Te3PdPb2WSe3 in R3m was studied in ML-r²SCAN, where its elastic shear modulus equals 14 GPa. Within ML-r²SCAN, tetragonal SnAg4Mg3 in I4/mmm is found to have an elastic shear modulus of 25 GPa. Sc2SnTe in Cmcm was studied in ML-r²SCAN, where its elastic shear modulus equals 37 GPa. Zr2Ga5Sb2Te4S3 in Amm2 was studied in ML-r2SCAN+rVV10, where its elastic shear modulus equals 20 GPa. KMo3Si6N12 in P-62m was studied in ML-r2SCAN+rVV10, where its elastic shear modulus equals 58 GPa. CaAuAl in Pnma was studied in ML-r²SCAN, where its elastic shear modulus equals 33 GPa. Within ML-r²SCAN, trigonal HfSrSb2 in P-3m1 is found to have an elastic shear modulus of 34 GPa. Sr6Zn6Sn3Ir3O22 in R3m was studied in ML-r²SCAN, where its elastic shear modulus equals 50 GPa. Within ML-DFT-LDA, NaTiNH in P4/mmm is found to have an elastic shear modulus of 85 GPa. cubic CaCs4Br6 in Im-3m was studied in ML-r2SCAN+U+rVV10, where its elastic shear modulus equals 8 GPa. hexagonal ZnLuB in P-6m2 was studied in ML-r²SCAN, where its elastic shear modulus equals 80 GPa. Within ML-r2SCAN+rVV10, PtAuTe4 in C2/m is found to have an elastic shear modulus of 29 GPa. Within ML-r²SCAN, Ag3Zn7Ga in I4/mmm is found to have an elastic shear modulus of 27 GPa. W3Co2C in P4132 was studied in ML-r²SCAN, where its elastic shear modulus equals 126 GPa. Within ML-r²SCAN, Y2In15Ga2 in R-3m is found to have an elastic shear modulus of 11 GPa. Within ML-r²SCAN, tetragonal TiAlLaCa in I4_1/amd is found to have an elastic shear modulus of 25 GPa. Cr2F3 in P6322 was studied in ML-r²SCAN, where its elastic shear modulus equals 19 GPa. Within ML-r2SCAN+U, monoclinic NiMgCaBaF10 in C2/c is found to have an elastic shear modulus of 27 GPa. triclinic Sn16NiMnZr7O50 in P-1 was studied in ML-r²SCAN, where its elastic shear modulus equals 94 GPa. hexagonal W3NbO10 in P6mm was studied in ML-r2SCAN+U, where its elastic shear modulus equals 78 GPa. Within ML-r²SCAN, SrMn2B6 in Immm is found to have an elastic shear modulus of 154 GPa. Within ML-r2SCAN+rVV10, monoclinic PtLaPO in C2/c is found to have an elastic shear modulus of 42 GPa. rhombohedral ThY8N6 in R-3 was studied in ML-r²SCAN, where its elastic shear modulus equals 53 GPa. Within ML-r2SCAN+rVV10, triclinic Mo15TaY16O48 in P-1 is found to have an elastic shear modulus of 70 GPa.